Estimated by a model fitted to DFT

surrogate r²SCAN+rVV10 run on P63mc ZnO(11-20) on Cm AlGa3N4(010) [wurtzite (11-20)] finished: work of separation = 3.73 J/m²
surrogate r²SCAN+rVV10 run on hexagonal AgCoO2 (0001)/cubic K2SiF6 (111) junction finished: work of separation = 0.35 J/m²
surrogate r²SCAN+rVV10 run on hexagonal Mg (10-11)/fcc Pd (100) junction finished: work of separation = 3.86 J/m²
surrogate r²SCAN+rVV10 run on Al (111) in contact with HfSi (210) (FeB structure) (remark: this method has passed no lab check, and failed one on pairs that react) finished: work of separation = 2.3 J/m²
surrogate r²SCAN+rVV10 run on tetragonal TaAs (001)/trigonal ZrTe2 (0001) junction finished: work of separation = 0.3 J/m²
surrogate r²SCAN+rVV10 run on Pm-3n Nb3Pt(110) on P-3m1 Ba5Nb4O15(0001) (remark: this method failed a lab check: work of separation) finished: work of separation = 1.71 J/m²
surrogate r²SCAN+rVV10 run on Cu (001) in contact with NbB (010) (CrB structure) (remark: this method has passed no lab check, and failed one on pairs that react) finished: work of separation = 3.61 J/m²
surrogate r²SCAN+rVV10 run on P42/nmc Nb4O5(100) on R-3m CsICl2(11-20) (remark: this method failed a lab check: work of separation) finished: work of separation = 1.95 J/m²
surrogate r²SCAN+rVV10 run on tetragonal Sn (110)/cubic RbF (100) junction (remark: this method failed a lab check: work of separation) finished: work of separation = 0.26 J/m²
surrogate r²SCAN+rVV10 run on R-3m KErS2(0001) on Pbcn MgTe2O5(010) finished: work of separation = 0.43 J/m²
surrogate r²SCAN+rVV10 run on orthorhombic CaTi2O4 (001)/orthorhombic KCuO2 (010) junction (remark: this method failed a lab check: work of separation) finished: work of separation = 2.19 J/m²
surrogate r²SCAN+rVV10 run on cubic Li2S (110)/cubic BeS (110) junction finished: work of separation = 0.32 J/m²
surrogate r²SCAN+rVV10 run on hexagonal Pt2B (0001)/orthorhombic Ag2SeO4 (001) junction (remark: this method failed a lab check: work of separation) finished: work of separation = 1.56 J/m²
surrogate r²SCAN+rVV10 run on bcc Mo (100)/hexagonal BeO (10-10) junction (remark: this method failed a lab check: work of separation) finished: work of separation = 1.37 J/m²
surrogate r²SCAN+rVV10 run on trigonal NiTe2 (0001)/orthorhombic Nb2B3 (010) junction finished: work of separation = 2.59 J/m²
surrogate r²SCAN+rVV10 run on cubic FeNi3 (111)/rhombohedral SrSn2As2 (0001) junction finished: work of separation = 1.73 J/m²